Estimates for ideal, clean interfaces

When the Na(110) (Im-3m)/VIr<sub>3</sub>(110) (Pm-3m) interface is calculated with ML-estimated r²SCAN+rVV10, the ideal work of separation (W<sub>sep</sub>) is 1.79 J m⁻².

When the Co<sub>2</sub>FeAl(110) (Fm-3m)/Si<sub>3</sub>N<sub>4</sub>(10-10) (P6<sub>3</sub>/m) interface is calculated with ML-estimated r²SCAN+rVV10 (remark: this method failed a lab check: work of separation), the ideal work of separation (W<sub>sep</sub>) is 2.73 J m⁻².

When Pmmn Ag3Sn(100) on Pbcn Mo2C(101) is calculated with ML-estimated r²SCAN+rVV10, the ideal work of separation (W<sub>sep</sub>) is 2.6 J m⁻².

We ran ML-estimated r²SCAN+rVV10 on the Bi<sub>2</sub>Ru<sub>2</sub>O<sub>7</sub>(100) (Fd-3m)/BaSiF<sub>6</sub>(10-10) (R-3m) interface (remark: this method failed a lab check: work of separation) and found that its ideal work of separation (W<sub>sep</sub>) is 0.57 J m⁻².

When the TbZn(110) (Pm-3m)/Ni<sub>2</sub>Ge(100) (Pnma) interface is calculated with ML-estimated r²SCAN+rVV10, the ideal work of separation (W<sub>sep</sub>) is 2.8 J m⁻².

When the YZn(111) (Pm-3m)/Sb<sub>2</sub>Te(0001) (P-3m1) interface is calculated with ML-estimated r²SCAN+rVV10, the ideal work of separation (W<sub>sep</sub>) is 2.61 J m⁻².

We ran ML-estimated r²SCAN+rVV10 on the Na<sub>2</sub>Te(110) (Fm-3m)/Y<sub>2</sub>Ti<sub>2</sub>O<sub>7</sub>(110) (Fd-3m) interface and found that its ideal work of separation (W<sub>sep</sub>) is 0.69 J m⁻².

When the Rh(111) (Fm-3m)/Ti<sub>2</sub>InN(0001) (P6<sub>3</sub>/mmc) interface is calculated with ML-estimated r²SCAN+rVV10, the ideal work of separation (W<sub>sep</sub>) is 6.15 J m⁻².

When the Hf<sub>2</sub>Si(001) (I4/mcm)/HfC(100) (Fm-3m) interface is calculated with ML-estimated r²SCAN+rVV10, the ideal work of separation (W<sub>sep</sub>) is 3.64 J m⁻².

We ran ML-estimated r²SCAN+rVV10 on I4/mcm Pt3Ge(101) on I4/mmm In(110) and found that its ideal work of separation (W<sub>sep</sub>) is 2.32 J m⁻².

We ran ML-estimated r²SCAN+rVV10 on P63/mmc Ti3SiC2(0001) on Cmcm CaPtO3(110) (remark: this method failed a lab check: work of separation) and found that its ideal work of separation (W<sub>sep</sub>) is 7.3 J m⁻².

We ran ML-estimated r²SCAN+rVV10 on the MgAs<sub>4</sub>(101) (P4<sub>1</sub>2<sub>1</sub>2)/BaO(100) (Fm-3m) interface and found that its ideal work of separation (W<sub>sep</sub>) is 0.73 J m⁻².

We ran ML-estimated r²SCAN+rVV10 on the Nb<sub>3</sub>Si<sub>2</sub>(100) (P4/mbm)/PbTe(110) (Fm-3m) interface (remark: this method failed a lab check: work of separation) and found that its ideal work of separation (W<sub>sep</sub>) is 1.96 J m⁻².

We ran ML-estimated r²SCAN+rVV10 on the Mn<sub>3</sub>Ga(001) (I4/mmm)/SnO(001) (P4/nmm) interface (remark: this method failed a lab check: work of separation) and found that its ideal work of separation (W<sub>sep</sub>) is 1.31 J m⁻².

When the Zr(10-10) (P6<sub>3</sub>/mmc)/ZrTe(10-11) (P-6m2) interface is calculated with ML-estimated r²SCAN+rVV10, the ideal work of separation (W<sub>sep</sub>) is 3.02 J m⁻².

We ran ML-estimated r²SCAN+rVV10 on CoAl(110) on Pd2Si(10−11) (Fe2P structure) (remark: this method has passed no lab check, and failed one on pairs that react) and found that its separation work is 3.1 J m⁻².

We ran ML-estimated r²SCAN+rVV10 on P6422 TaSi2(10-11) on Fm-3m Ni(100) and found that its ideal work of separation (W<sub>sep</sub>) is 5.03 J m⁻².

We ran ML-estimated r²SCAN+rVV10 on the TiAl(001) (P4/mmm)/GdSb(100) (Fm-3m) interface and found that its ideal work of separation (W<sub>sep</sub>) is 2.9 J m⁻².

We ran ML-estimated r²SCAN+rVV10 on the GeO<sub>2</sub>(110) (P4<sub>2</sub>/mnm)/SrS(100) (Fm-3m) interface and found that its ideal work of separation (W<sub>sep</sub>) is 0.74 J m⁻².

We ran ML-estimated r²SCAN+rVV10 on the ScRh<sub>3</sub>(111) (Pm-3m)/Mo<sub>3</sub>Si(110) (Pm-3n) interface and found that its ideal work of separation (W<sub>sep</sub>) is 4.58 J m⁻².

We ran ML-estimated r²SCAN+rVV10 on Pt3Sn(111) on NbB(010) (CrB structure) (remark: this method has passed no lab check, and failed one on pairs that react) and found that its separation work is 4.24 J m⁻².

When the ScSi(001) (Cmcm)/ZnSiN<sub>2</sub>(100) (Pna2<sub>1</sub>) interface is calculated with ML-estimated r²SCAN+rVV10 (remark: this method failed a lab check: work of separation), the ideal work of separation (W<sub>sep</sub>) is 2.64 J m⁻².

When the Bi<sub>2</sub>O<sub>2</sub>Se(101) (I4/mmm)/Ag<sub>2</sub>ZnSiS<sub>4</sub>(010) (Pc) interface is calculated with ML-estimated r²SCAN+rVV10, the ideal work of separation (W<sub>sep</sub>) is 0.55 J m⁻².

When P6/mmm LaGa2(0001) on P6/mmm TaB2(10-12) is calculated with ML-estimated r²SCAN+rVV10, the ideal work of separation (W<sub>sep</sub>) is 2.85 J m⁻².